1. MgTe(10-10) [P63mc]/BaSrTi2O6(110) [I4mm] [perovskite (100)] interface: ML-r²SCAN+rVV10 (remark: this method failed a lab check) work of separation 0.89 J/m²
2. KNbO3(010) [Amm2]/CaF2(110) [Fm-3m] interface, lattice match 3: ML-r²SCAN+rVV10 (remark: this method failed a lab check) work of separation 0.83 J/m²
3. triclinic SrCr(HF4)F2 (#1): ML-r²SCAN+U mean electron mass 14.5 m_e
4. SrAuO2 (C2/m), Br on O's site: ML-r²SCAN with HSE06 band edges (remark: further charges may be stable) transition level above valence band (+1/0) 1.68 eV